Sr$_2$SiO$_4$ in P2$_1$/c, monoclinic, neutral Si vacancy defect, Si-rich / ML-DFT (r2SCAN) / defect formation enthalpy ΔH$_f$: 12.6 eV
CaC$_4$O$_4$ in I4$_1$/amd, tetragonal, Ca-site Ti / ML-PBE0 (remark: further charges may be stable) / acceptor ionization energy (0/-): 5.1 eV
AgSi$_4$N$_2$H$_4$Cl$_2$ (20-1) in C2/m, monoclinic, from the bulk band edges / ML-r2SCAN+rVV10 / ionization potential: 5.9 eV
Pd(001) on GaN(10−10) (wurtzite structure) / ML-r2SCAN+rVV10 with HSE06 band edges / Schottky barrier Φ$_n$: 1.8 eV
thoreaulite (SnTa$_2$O$_6$), O-site Cl / ML-r2SCAN with HSE06 band edges (remark: further charges may be stable) / (+/0) donor level above the valence band: 2.5 eV
C$_{13}$H$_{12}$N$_2$Te$_4$ in P2$_1$, monoclinic / ML-r2SCAN+rVV10 / electron effective mass: 2.5 m₀
NaAl(CN$_2$)$_2$ in C2/c, monoclinic / ML-hybrid DFT (HSE06) / predicted band gap: 4.8 eV
Sr$_3$CaSnSb$_3$P in P-1, triclinic / ML-r2SCAN+rVV10 / predicted band gap: 0.5 eV
Si$_{1-x}$Ge$_x$ (x = 0.65625)/GaAs$_{1-x}$P$_x$ (x = 0.625) heterojunction, coherently strained to (110)-oriented GaAs / ML-HSE06 + spin-orbit coupling (remark: this method failed a lab check) / valence band offset E$_v$(first layer) − E$_v$(second layer): 0.5 eV
LaGaO$_3$(110)/Cs$_2$P$_3$(111) heterostructure / ML-r2SCAN+rVV10 with HSE06 band edges / valence band offset E$_v$(film) − E$_v$(substrate): -3.4 eV
BeHg3S4 in P-43m, neutral S vacancy, S-rich / ML-r2SCAN+rVV10 / defect formation enthalpy ΔH$_f$: 1.4 eV
HfNH in Cc, monoclinic, N and Hf on each other's sites, charge: 0 / ML-DFT (r2SCAN) / close anti-site pair energy: 12.4 eV
LaC2 on AlGaN2(10-10) / ML-DFT (r2SCAN) / interface energy E$_{int}$: 0.8 J/m2
amorphous Sr60Sb32Y8 oxynitride with 20% N / an ML model of a learned potential / ρ: 4.5 g/cm3
GeSe(100) on a cubic CdS(110) substrate / ML-r2SCAN+rVV10 (remark: this method failed a lab check) / W$_{sep}$: 0.3 J/m2
CuCdCl$_4$·4H$_2$O in P-1, triclinic / ML-r2SCAN+U / effective mass of a hole (m*$_h$): 6 m₀
AlP/In$_{0.1875}$Al$_{0.8125}$As$_{0.8125}$Sb$_{0.1875}$ heterojunction, coherently strained to (001)-oriented GaAs / ML-HSE06 + spin-orbit coupling (remark: this method failed a lab check) / conduction band offset E$_c$(second layer) − E$_c$(first layer): 0.4 eV
a-SiO$_2$/(Lu,Te)O$_x$/a-HfO$_2$ (Lu:Te = 75:25 in the interlayer) / ML-DFT (r2SCAN) (remark: a learned potential made the glass; this method failed a lab check; the HfO2 is largely crystalline) / Vth change: -0.32 V
IrRu$_6$Pd$_5$ (010) in Cmmm, orthorhombic / ML-DFT (r2SCAN) / r²SCAN ΔE$_{ads}$(H): -0.5 eV
ScCr$_5$N$_6$ (131) in C2/m, monoclinic / ML-DFT (r2SCAN) / r²SCAN ΔE$_{ads}$(O): 0.2 eV
RuS$_2$ in Pa-3, cubic, S-site F, in the growth that favours it most / ML-r2SCAN with HSE06 band edges (remark: further charges may be stable) / formation energy ΔE$_f$ with the Fermi level at the center of the bandgap: 1.0 eV
NaBSi$_2$C$_6$ in C2/c, monoclinic / an ML model of an optimally tuned hybrid / predicted band gap: 2.5 eV
Rb$_8$Sb$_2$Se in Cm, monoclinic / ML-r2SCAN+rVV10 / electron effective mass: 0.21 m₀
InTeSe glass (atomic ratio In:Te:Se = 34:33:33) / ML-r2SCAN+rVV10 (remark: a learned potential made the glass) / formation energy per atom: -0.3 eV per atom